## Zn (0001)/polar orthorhombic hafnia-type HfO2 (100)
ML-r²SCAN+rVV10 results
equilibrium interfacial distance d0: 2.41 Å

## Cs2KZnCl5 [I4/mcm, No. 140]
ML-r²SCAN with spin–orbit coupling results
k-linear conduction-band spin-splitting coefficient: 0.0000 eV Å